Surrogate-model predictions for possibly hypothetical materials (not first-principles results).

crystal & space group & functional & formation enthalpy [eV per atom] \\
\hline
Al3FeBi2F24 & P-1, No. 2 & ML-r²SCAN+rVV10 & -2.74 \\